{"formula": "Ba10Ra6Mg3Ag2Bi12", "sg": "Cmc2_1", "xc": "ML-r2SCAN+rVV10 and r2SCAN", "(k_t²)_max [%]": 0.61}
{"formula": "K6CaS4", "sg": "P6_3mc", "xc": "ML-r2SCAN meta-GGA", "(k_t²)_max [%]": 6.24}
{"formula": "Be4MoO7", "sg": "F-43m", "xc": "ML-r2SCAN meta-GGA", "(k_t²)_max [%]": 0.29}
{"formula": "Ca4O(PO4)2 (tetracalcium phosphate)", "sg": "P2_1", "xc": "ML-r2SCAN meta-GGA", "(k_t²)_max [%]": 0.28}
{"formula": "HfRhSb", "sg": "F-43m", "xc": "ML-r2SCAN meta-GGA", "(k_t²)_max [%]": 0.21}
{"formula": "NbSeI", "sg": "R3m", "xc": "ML-r2SCAN+rVV10 and HSE06", "(k_t²)_max [%]": 0.47}
{"formula": "Mg2AlTaO6", "sg": "R3", "xc": "ML-r2SCAN meta-GGA", "(k_t²)_max [%]": 2.21}
{"formula": "AgHg2GaS4", "sg": "Pmn21", "xc": "ML-r2SCAN and HSE06", "(k_t²)_max [%]": 2.54}
{"formula": "CoWO3(SeO4)", "sg": "P2_1", "xc": "ML-r2SCAN+U and HSE06", "(k_t²)_max [%]": 2.01}
{"formula": "AgLa5S8", "sg": "F-43m", "xc": "ML-r2SCAN meta-GGA", "(k_t²)_max [%]": 0.18}
{"formula": "Cd4ZrTi3O12", "sg": "I4mm", "xc": "ML-r2SCAN meta-GGA", "(k_t²)_max [%]": 18.27}
{"formula": "SrP", "sg": "P-62m", "xc": "ML-r2SCAN meta-GGA", "(k_t²)_max [%]": 0.14}
{"formula": "CuInAl4S8", "sg": "F-43m", "xc": "ML-r2SCAN and PBEsol+U", "(k_t²)_max [%]": 0.12}
{"formula": "Ag2HgSiTe2S2", "sg": "P-4", "xc": "ML-r2SCAN+rVV10 and r2SCAN", "(k_t²)_max [%]": 2.21}
{"formula": "Na7TaSe6", "sg": "R3", "xc": "ML-r2SCAN meta-GGA", "(k_t²)_max [%]": 2.27}
{"formula": "La2SeOF2", "sg": "P4mm", "xc": "ML-r2SCAN meta-GGA", "(k_t²)_max [%]": 1.41}
{"formula": "Zn4GeSiS4", "sg": "R3m", "xc": "ML-r2SCAN+rVV10 and r2SCAN", "(k_t²)_max [%]": 0.16}
{"formula": "La6Sc2Al2Cd3S18", "sg": "P6_3", "xc": "ML-r2SCAN and HSE06", "(k_t²)_max [%]": 7.36}
{"formula": "Si3Ag6Hg3Se5S7", "sg": "P2_1", "xc": "ML-r2SCAN+rVV10 and r2SCAN", "(k_t²)_max [%]": 2.24}
{"formula": "NiCr2SeS3", "sg": "Cm", "xc": "ML-r2SCAN+U and HSE06", "(k_t²)_max [%]": 0.38}
{"formula": "RbH2PO3", "sg": "Pna21", "xc": "ML-r2SCAN meta-GGA", "(k_t²)_max [%]": 0.69}
{"formula": "Be4SO7", "sg": "F-43m", "xc": "ML-r2SCAN meta-GGA", "(k_t²)_max [%]": 0.11}
{"formula": "Ag2Ga2Te3Se", "sg": "C2", "xc": "ML-r2SCAN+rVV10 and r2SCAN", "(k_t²)_max [%]": 0.18}
{"formula": "Zn3S2Se", "sg": "Cc", "xc": "ML-r2SCAN+rVV10 and r2SCAN", "(k_t²)_max [%]": 0.08}
{"formula": "CoNiSb4O12", "sg": "C2", "xc": "ML-r2SCAN+U and HSE06", "(k_t²)_max [%]": 0.06}
{"formula": "GeLu2Te4", "sg": "I-42m", "xc": "ML-r2SCAN+rVV10 and PBEsol+U", "(k_t²)_max [%]": 1.13}
{"formula": "CuAuGa2O4", "sg": "P-6m2", "xc": "ML-r2SCAN meta-GGA", "(k_t²)_max [%]": 0.00}
{"formula": "BaAg2HfTe3S", "sg": "P1", "xc": "ML-r2SCAN+rVV10 and r2SCAN", "(k_t²)_max [%]": 3.54}
{"formula": "BaBeSi2P4", "sg": "I-4", "xc": "ML-r2SCAN meta-GGA", "(k_t²)_max [%]": 0.33}
{"formula": "BeZnGe2As4", "sg": "I-4", "xc": "ML-r2SCAN meta-GGA", "(k_t²)_max [%]": 0.12}
{"formula": "ClZn", "sg": "P212121", "xc": "ML-r2SCAN meta-GGA", "(k_t²)_max [%]": 0.24}
{"formula": "Sc3InS6", "sg": "R3m", "xc": "ML-r2SCAN+rVV10 and r2SCAN", "(k_t²)_max [%]": 0.58}